Surrogate-model predictions

{"compound": "monoclinic HfO2", "space_group": "P21/c", "system": "K occupying one Hf site and Ti substituting for Hf side by side", "method": "ML-HSE06", "remark": "shallow levels aren't counted", "+1/0 ionization level above the VBM [eV]": 0.92}
{"compound": "α-Al2O3", "system": "N on the O site paired with Nb substituting for Al", "method": "ML-HSE06", "remark": "shallow levels aren't counted", "+5/+3 ionization level above the VBM [eV]": 0.36}